RbZnTe<sub>6</sub>Rh<sub>3</sub> [No. 113] by ML-r²SCAN -> mean lattice thermal conductivity with one isotope of each element at 300 K by the Boltzmann equation in r2SCAN 1.53 W/(m K)
Cu<sub>2</sub>ZnSnTe<sub>2</sub>Se<sub>2</sub> [No. 5], at a temperature of 300 K by ML-r2SCAN+rVV10 -> isotopically pure lattice thermal conductivity 6.8 W/(m K)
Zn<sub>2</sub>Ge<sub>2</sub>SbAs<sub>3</sub> [No. 5] by ML-r²SCAN -> mean lattice thermal conductivity with one isotope of each element at 300 K by the Boltzmann equation in r2SCAN 14.8 W/(m K)
Li<sub>3</sub>GdAs<sub>2</sub> [No. 2] by ML-r2SCAN+rVV10 -> mean lattice thermal conductivity with one isotope of each element at 300 K by the Boltzmann equation in r2SCAN 2.48 W/(m K)
Li2ThN2 [P-3m1], at 300 K by ML-r²SCAN -> isotopically pure lattice thermal conductivity 6.8 W/(m K)
Sr4Ta2O9 [P-3c1] by ML-r²SCAN -> mean lattice thermal conductivity with one isotope of each element at 300 K by the Boltzmann equation in r2SCAN 2.01 W/(m K)
MgBe<sub>6</sub>Sn<sub>3</sub>Hg<sub>2</sub>Se<sub>12</sub> [No. 4], temperature: 300 by ML-r2SCAN+rVV10 -> mean lattice thermal conductivity with one isotope of each element at 300 K by the Boltzmann equation in r2SCAN 1.51 W/(m K)
Ba<sub>12</sub>Ca<sub>3</sub>CdO<sub>16</sub> [No. 2] by ML-r²SCAN -> mean lattice thermal conductivity with one isotope of each element at 300 K by the Boltzmann equation in r2SCAN 1.38 W/(m K)
Sr<sub>2</sub>HfZrSe<sub>2</sub>S<sub>4</sub> [No. 14], temperature: 300 by ML-r2SCAN+rVV10 -> mean lattice thermal conductivity with one isotope of each element at 300 K by the Boltzmann equation in r2SCAN 1.96 W/(m K)
Zn<sub>2</sub>Ti<sub>5</sub>O<sub>12</sub> [No. 148], temperature: 300 by ML-r²SCAN -> mean lattice thermal conductivity with one isotope of each element at 300 K by the Boltzmann equation in r2SCAN 3.9 W/(m K)
KTbSe<sub>2</sub> [No. 166], at a temperature of 300 K by ML-r2SCAN+rVV10 -> isotopically pure lattice thermal conductivity 4.4 W/(m K)
Zn<sub>2</sub>TeSe [No. 115], temperature: 300 by ML-r2SCAN+rVV10 -> mean lattice thermal conductivity with one isotope of each element at 300 K by the Boltzmann equation in r2SCAN 14.2 W/(m K)
GdBi<sub>3</sub>O<sub>6</sub> [No. 166], at a temperature of 300 K by ML-r²SCAN -> isotopically pure lattice thermal conductivity 2.16 W/(m K)
Rb3GaB4O9 [P21/m], at 300 K by ML-r²SCAN -> isotopically pure lattice thermal conductivity 1.16 W/(m K)
TaW<sub>5</sub>O<sub>18</sub>(NO<sub>2</sub>) [No. 35], at a temperature of 300 K by ML-r2SCAN+U -> isotopically pure lattice thermal conductivity 3.9 W/(m K)
LiYO<sub>2</sub> [No. 14], at a temperature of 300 K by ML-r²SCAN -> isotopically pure lattice thermal conductivity 6.6 W/(m K)
Ba<sub>3</sub>YScS<sub>6</sub> [No. 167], at a temperature of 300 K by ML-r2SCAN+rVV10 -> isotopically pure lattice thermal conductivity 2.55 W/(m K)
Ca2Lu2P2Se9 [C2/c], temperature: 300 by ML-r2SCAN+rVV10 -> mean lattice thermal conductivity with one isotope of each element at 300 K by the Boltzmann equation in r2SCAN 0.73 W/(m K)
LiBeAgSnTe<sub>4</sub> [No. 82] by ML-r²SCAN -> mean lattice thermal conductivity with one isotope of each element at 300 K by the Boltzmann equation in r2SCAN 2.94 W/(m K)
NaLi<sub>2</sub>Pt<sub>6</sub>S<sub>9</sub> [No. 164], temperature: 300 by ML-r2SCAN+rVV10 -> mean lattice thermal conductivity with one isotope of each element at 300 K by the Boltzmann equation in r2SCAN 3.3 W/(m K)
Cs<sub>5</sub>SiAs<sub>3</sub> [No. 62], temperature: 300 by ML-r2SCAN+rVV10 -> mean lattice thermal conductivity with one isotope of each element at 300 K by the Boltzmann equation in r2SCAN 0.311 W/(m K)
Hf<sub>3</sub>TiB<sub>16</sub>O<sub>32</sub> [No. 15], at a temperature of 300 K by ML-r²SCAN -> isotopically pure lattice thermal conductivity 6.5 W/(m K)
Ag<sub>2</sub>HgGeS<sub>4</sub> [No. 82], temperature: 300 by ML-r²SCAN -> mean lattice thermal conductivity with one isotope of each element at 300 K by the Boltzmann equation in r2SCAN 0.308 W/(m K)
NaSr<sub>5</sub>GeSe<sub>5</sub> [No. 8], at a temperature of 300 K by ML-r²SCAN -> isotopically pure lattice thermal conductivity 2.62 W/(m K)
GaSi16Bi7B8 [Cc] by ML-r²SCAN -> mean lattice thermal conductivity with one isotope of each element at 300 K by the Boltzmann equation in r2SCAN 12.5 W/(m K)
KAlPo<sub>2</sub> [No. 140], at a temperature of 300 K by ML-r²SCAN -> isotopically pure lattice thermal conductivity 1.49 W/(m K)
ZrPoTe<sub>3</sub> [No. 62] by ML-r2SCAN+rVV10 -> mean lattice thermal conductivity with one isotope of each element at 300 K by the Boltzmann equation in r2SCAN 1.59 W/(m K)
KH<sub>2</sub>PO<sub>4</sub> [No. 13], at a temperature of 300 K by ML-r2SCAN+U -> isotopically pure lattice thermal conductivity 1.17 W/(m K)
La3YO6 [Cm], at 300 K by ML-r²SCAN -> isotopically pure lattice thermal conductivity 4.5 W/(m K)
InTeF [No. 62], at a temperature of 300 K by ML-r²SCAN -> isotopically pure lattice thermal conductivity 2.03 W/(m K)
Al<sub>6</sub>Cd<sub>3</sub>Te<sub>8</sub>Se<sub>4</sub> [No. 2], at a temperature of 300 K by ML-r2SCAN+rVV10 -> isotopically pure lattice thermal conductivity 1.97 W/(m K)
K<sub>2</sub>SrCa<sub>3</sub>Al<sub>2</sub>O<sub>8</sub> [No. 14], at a temperature of 300 K by ML-r2SCAN+rVV10 -> isotopically pure lattice thermal conductivity 2.18 W/(m K)